Machine-learning estimates, not calculations

Q: What does ML-predicted r2SCAN+rVV10 give for monoclinic Nb2Se(001)/fcc Pt(100)?
A: The work of separation is 2.8 J m-2.

Task: estimate the ML-predicted r2SCAN+rVV10 result for an AgMg(110) coating on B-ended aluminium diboride-structured MgB2(0001) (remark: this method has passed no lab check, and failed one on pairs that react).
Answer: work of separation 3.33 J m-2

Q: What does ML-predicted r2SCAN+rVV10 give for cubic LaMg(111)/hexagonal NbAu2(10-10)?
A: The work of separation is 3.7 J m-2.

Task: estimate the ML-predicted r2SCAN+rVV10 result for bcc Li(110)/tetragonal PbClF(001) (remark: this method failed a lab check: work of separation).
Answer: work of separation 1.01 J m-2

Q: What does ML-predicted r2SCAN+rVV10 give for pyrite-type CuS2(110)/orthorhombic NbB(010)?
A: The work of separation is 4.05 J m-2.

Task: estimate the ML-predicted r2SCAN+rVV10 result for rhombohedral B13C2(01-12)/hexagonal K3As(10-10) (remark: this method failed a lab check: work of separation).
Answer: work of separation 0.93 J m-2

Task: estimate the ML-predicted r2SCAN+rVV10 result for cubic LaRu2(110)/perovskite CaSnO3(001) (remark: this method failed a lab check: work of separation).
Answer: work of separation 2.81 J m-2

Task: estimate the ML-predicted r2SCAN+rVV10 result for W(110) on V2O5(001) (shcherbinaite structure) (remark: this method failed a lab check: a work of adhesion's change between two substrates).
Answer: work of separation 2.24 J m-2

Task: estimate the ML-predicted r2SCAN+rVV10 result for P63/mcm Zr5Si3(10-10) on Pm-3m ZrRu(100).
Answer: work of separation 4.88 J m-2

Task: estimate the ML-predicted r2SCAN+rVV10 result for I4/mcm Zr2Ni(110) on Pnma SnS(100) (remark: this method failed a lab check: work of separation).
Answer: work of separation 2.41 J m-2

Q: What does ML-predicted r2SCAN+rVV10 give for tetragonal Nb5Se4(110)/cubic ZrO2(110) (remark: this method failed a lab check: work of separation)?
A: The work of separation is 1.12 J m-2.

Task: estimate the ML-predicted r2SCAN+rVV10 result for bcc Li(110)/rhombohedral Y2C(0001).
Answer: work of separation 1.26 J m-2

Q: What does ML-predicted r2SCAN+rVV10 give for C2/m Nb2Se(100) on Fm-3m HfC(100)?
A: The work of separation is 2.15 J m-2.

Q: What does ML-predicted r2SCAN+rVV10 give for cubic HfO2(111)/4H SiC(0001)B?
A: The work of separation is 2.23 J m-2.

Q: What does ML-predicted r2SCAN+rVV10 give for P21/c MoO2(010) on Cmcm LaRh(010)?
A: The work of separation is 1.91 J m-2.

Task: estimate the ML-predicted r2SCAN+rVV10 result for monoclinic CoGe(001)/orthorhombic Y4C5(100).
Answer: work of separation 2.63 J m-2

Task: estimate the ML-predicted r2SCAN+rVV10 result for rhombohedral PdCoO2(01-12)/hexagonal NiSb(10-11).
Answer: work of separation 1.85 J m-2

Q: What does ML-predicted r2SCAN+rVV10 give for orthorhombic Cu3Sn(100)/orthorhombic Rb2PtS2(013) (remark: this method failed a lab check: work of separation)?
A: The work of separation is 0.89 J m-2.

Q: What does ML-predicted r2SCAN+rVV10 give for a Pt(001) coating on Mo-ended cubic perovskite-structured SrMoO3(001) (remark: this method has passed no lab check, and failed one on pairs that react)?
A: The work of separation is 2.56 J m-2.

Task: estimate the ML-predicted r2SCAN+rVV10 result for Fd-3m Bi2Ir2O7(111) on Pnma GeS(100) (remark: this method failed a lab check: work of separation).
Answer: work of separation 1.2 J m-2

Task: estimate the ML-predicted r2SCAN+rVV10 result for cubic V3Ge(100)/tetragonal InBi(001).
Answer: work of separation 1.91 J m-2

Task: estimate the ML-predicted r2SCAN+rVV10 result for C2/m Ni3Sn4(001) on F-43m BeS(110) (remark: this method failed a lab check: work of separation).
Answer: work of separation 0.52 J m-2

Q: What does ML-predicted r2SCAN+rVV10 give for rhombohedral CaCO3(10-11)/ferroelectric orthorhombic ZrO2(210)?
A: The work of separation is 1.57 J m-2.

Task: estimate the ML-predicted r2SCAN+rVV10 result for tetragonal Ir3Si(101)/tetragonal Co2B(101).
Answer: work of separation 4.57 J m-2

Q: What does ML-predicted r2SCAN+rVV10 give for rhombohedral Al2O3(0001)/trigonal SrMg2Bi2(0001)?
A: The work of separation is 2.04 J m-2.

Q: What does ML-predicted r2SCAN+rVV10 give for orthorhombic Pd3S(111)/WC-type ZrTe(10-11)?
A: The work of separation is 3.02 J m-2.

Task: estimate the ML-predicted r2SCAN+rVV10 result for orthorhombic PdSi(101)/SiO2(101) (P41212) (remark: this method failed a lab check: work of separation).
Answer: work of separation 2.02 J m-2

Q: What does ML-predicted r2SCAN+rVV10 give for orthorhombic YGe3(001)/α-Al(111)?
A: The work of separation is 1.61 J m-2.

Q: What does ML-predicted r2SCAN+rVV10 give for rutile IrO2(100)/chalcopyrite AgGaTe2(110) (remark: this method failed a lab check: work of separation)?
A: The work of separation is 1.45 J m-2.

Q: What does ML-predicted r2SCAN+rVV10 give for cubic BaNbO3(100)/rhombohedral Ni3Se2(01-12)?
A: The work of separation is 1.2 J m-2.

Task: estimate the ML-predicted r2SCAN+rVV10 result for orthorhombic V2B3(010)/face-centered cubic Ag(110).
Answer: work of separation 3.02 J m-2

Q: What does ML-predicted r2SCAN+rVV10 give for tetragonal Zr2Ni(211)/cubic CoAl(110)?
A: The work of separation is 3.89 J m-2.